Learned estimates of DFT results (not calculations)

- Na2ZnGeS4 (Pna21): ML-r2SCAN shifted to the HSE06 gap photon energy hν at the 1 per micron onset of direct absorption 3.87 eV
- Ag5ScF8 (C2/m): ML-r²SCAN Poisson's ratio 0.432
- MnCuF6 (R-3): ML-HSE predicted energy gap including spin-orbit interaction 3.01 eV
- ZnCu3F8 (P1): ML-r2SCAN+U and HSE06 maximum e_31,f 0.242 C m⁻²
- Ir5Si (C2/m): ML-r²SCAN plasma frequency along the direction where it is lowest 3.69 eV
- Ba7Mn6Nb4Ga2Rh3 (Cmmm): ML-r²SCAN imaginary dielectric function ε_2 (interband only) at 1 eV 27.4
- AlZr3N (R-3c): ML-r²SCAN solar-weighted absorptance of an optically thick sample 47.4 %
- AuAgSr2Sb2 (P-6m2): ML-r2SCAN+rVV10 elastic anisotropy (universal index) 0.50